Estimates, from a fitted model

# ML-estimated thermal conductivity [W/(m K)]; ML-estimated atomic volume Ω [Å³]; ML-estimated Young's modulus E [GPa]; ML-estimated bulk modulus B [GPa]; ML-estimated melting point [kelvin]
Na2Eu2Ru4WO15: 2.64 12.0 164 159 1500
FeNiBi6 (Im-3): 4.99 26 46.8 54 660
V2SnS6: 3.02 19.3 61 46.8 1100
AgCl0.8F0.2: 0.54 20 20.2 46.0 690
ordered Mg2Si0.25Sn0.75: 3.84 25 82 44.9 1100
BeRu3Br9Cl2: 0.97 27 19.9 15.0 560
Ba2AlSbO6: 5.9 12.7 247 169 2000
CuTbMnO: 5.6 14.9 131 106 1600
Zn0.54Mg0.46Te: 4.15 30 45.0 43.5 1300
Nd3PO7: 1.61 13.8 150 134 2100
CdHfO3: 5.3 12.7 182 168 2200
Yb1.44Fe0.56Si2O7: 4.25 12.1 166 142 1900
SrPdCF5: 1.14 14.4 36.6 36.6 790
HfSe5: 3.38 26 33.7 27.5 970
NbCoSi: 10.8 13.4 331 220 2100
RbHg2Br5: 0.321 34 17.0 13.9 560